Estimates, from a fitted model

ML-estimated electron affinity [eV]:
KSnCl3 (potassium tin trichloride) 2.61
RbSnCl3 (rubidium trichlorostannate) 2.70
CsCa0.98Tm0.02Cl1.65Br1.35 1.03
HfSnI3NF6 4.29
CH6FSnI3 3.50
Cs2.7Rb0.3P (space group Fm-3m) 0.65
In2Ga5P7 3.80
Ca3Sm2As4Se16 (space group Pbcn) 4.02
Ge3Br8Cl4 3.33
SnH5CI3Br2 3.54
Ba0.6Sr0.4Cu2GeSe4 3.63
BrCl 4.26
AgH8C3S3As5 3.52
Be3P2 3.28
In0.05Ga0.95Sb 4.30
Zn0.9Sn1.1N2 4.65
Zn0.7Sn1.3N2 4.54
ordered Rb0.5Na0.5F -0.38
Lu2Se3 (lutetium sesquiselenide) 3.22
TlFe5S4.8Se3.2 4.47